| Compound | Space group | Functional | Reflectance (dip in reflectance) [%] |
|---|---|---|---|
| tetragonal ScNi₅As | P4/mmm, No. 123 | ML-r2SCAN | 52 |